Neural-network predictions for real and hypothetical materials (not simulated directly)

Compound & Symmetry & Theory & Abbe value \\
\hline
MnCa$_2$NaH$_6$ & No. 225 & ML-r2SCAN shifted to the HSE06 gap & 19.7 \\
MnCuLiI$_4$ & No. 74 & ML-r2SCAN+U shifted to the HSE06 gap & 16.8 \\
NaRbTl$_2$Cl$_8$ & I-4, #82 & ML-r2SCAN+rVV10 shifted to the HSE06 gap & 17.4 \\
MoSn$_2$CsF$_8$ & No. 2 & ML-r2SCAN+U shifted to the HSE06 gap & 21.7 \\
Mo$_6$GaCl$_{13}$ & No. 2 & ML-r2SCAN+U shifted to the HSE06 gap & 11.2 \\
BaB$_4$Si$_3$O$_{13}$ & No. 173 & ML-r2SCAN shifted to the HSE06 gap & 89 \\
C2H8N4O4Te & P-1 & ML-r2SCAN+rVV10 shifted to the HSE06 gap & 34.6 \\
ThAgCsS$_3$ & No. 63 & ML-r2SCAN+rVV10 shifted to the HSE06 gap & 14.3 \\
H$_3$OBF$_4$ & No. 2 & ML-r2SCAN+rVV10 shifted to the HSE06 gap & 130 \\
YAlP$_2$O$_8$ & No. 147 & ML-r2SCAN shifted to the HSE06 gap & 73 \\
Cs3Hg2Cl2F5 & I4/mmm & ML-r2SCAN shifted to the HSE06 gap & 30.8 \\
Ge$_{16}$IF$_{31}$ & No. 1 & ML-r2SCAN shifted to the HSE06 gap & 24.1 \\
C$_{16}$H$_{16}$FSc$_3$O$_4$ & No. 2 & ML-r2SCAN+rVV10 shifted to the HSE06 gap & 20.0 \\
K$_3$BiAs$_2$O$_8$ & No. 164 & ML-r2SCAN shifted to the HSE06 gap with spin–orbit coupling & 25.6 \\
YbSiF$_7$ & No. 100 & ML-r2SCAN shifted to the HSE06 gap & 130 \\
PtHgTe$_2$Cl$_2$ & No. 152 & ML-r2SCAN+rVV10 shifted to the HSE06 gap & 5.62 \\
MnLa$_2$O$_2$S$_2$ & No. 115 & ML-r2SCAN shifted to the HSE06 gap & 18.0 \\
V$_6$Zr$_3$ThCa$_4$As$_2$O$_{32}$ & No. 1 & ML-r2SCAN shifted to the HSE06 gap & 28.4 \\
NiAgF$_3$ & No. 15 & ML-r2SCAN shifted to the HSE06 gap & 46.4 \\
C$_{13}$H$_{15}$Br$_2$NO$_3$Mn & No. 2 & ML-r2SCAN+rVV10 shifted to the HSE06 gap & 30.8 \\
C$_{16}$F$_{19}$BrO$_3$ & No. 2 & ML-r2SCAN+rVV10 shifted to the HSE06 gap & 27.0 \\
N$_2$Br$_8$VF$_5$ & No. 62 & ML-r2SCAN+U+rVV10 shifted to the HSE06 gap & 6.4 \\
Cd$_2$AgRb$_3$Br$_8$ & No. 164 & ML-r2SCAN+rVV10 shifted to the HSE06 gap & 27.5 \\
Mo$_2$YO$_4$ & No. 227 & ML-r2SCAN+U shifted to the HSE06 gap & 11.3 \\